ML estimates for possibly hypothetical materials

Calculations on Ru2O3Br3 (R-3) with ML-r²SCAN (remark: without LO-TO splitting) yield a top optical phonon of 703 cm-1. Calculations on Al4SrTe7 (Pmn2_1) with ML-r²SCAN (remark: without LO-TO splitting) yield a top optical phonon of 370 cm-1. Calculations on Ag2CaSrF7 (Cmcm) with ML-r²SCAN (remark: without LO-TO splitting) yield a top optical phonon of 414 cm-1. Calculations on MgIn2VF6 (Fm-3m) with ML-r2SCAN+U+rVV10 (remark: without LO-TO splitting) yield a top optical phonon of 474 cm-1. Calculations on Be3Mn4Si3O12S (P-43n) with ML-r2SCAN+U (remark: without LO-TO splitting) yield a top optical phonon of 997 cm-1. Calculations on HfNd2NiN4 (Fmm2) with ML-r²SCAN (remark: without LO-TO splitting) yield a top optical phonon of 681 cm-1. Calculations on RhMoO4 (I41md) with ML-r2SCAN+U (remark: without LO-TO splitting) yield a top optical phonon of 785 cm-1. With ML-r2SCAN+rVV10, we obtain for PdFeBa2S5 (Pnma) (remark: without LO-TO splitting) a top optical phonon of 394 cm-1. Calculations on Sc2Co3Al (R-3m) with ML-r²SCAN (remark: without LO-TO splitting) yield a top optical phonon of 357 cm-1. Calculations on Eu2KO3F (P2_1/m) with ML-r2SCAN+rVV10 (remark: without LO-TO splitting) yield a top optical phonon of 542 cm-1. Calculations on NaRbKSbO4 (Imm2) with ML-r²SCAN (remark: without LO-TO splitting) yield a top optical phonon of 716 cm-1. With ML-r²SCAN, we obtain for IrCoTa2Ge2 (Pm) (remark: without LO-TO splitting) a top optical phonon of 272 cm-1. With ML-HSE, we obtain for Nb2Ti2LaNa3O12 (Pn-3) (remark: without LO-TO splitting) a top optical phonon of 892 cm-1. Calculations on CoLa4O7 (C2/m) with ML-r²SCAN (remark: without LO-TO splitting) yield a top optical phonon of 597 cm-1. With ML-r2SCAN+rVV10, we obtain for TaAgRb2S4 (Fddd) (remark: without LO-TO splitting) a top optical phonon of 432 cm-1. With ML-r²SCAN, we obtain for MgGaGeAsP2 (P21) (remark: without LO-TO splitting) a top optical phonon of 380 cm-1.